Ca4BiSb3 (P3m1) by ML-DFT-r2SCAN => shear modulus 18.5 GPa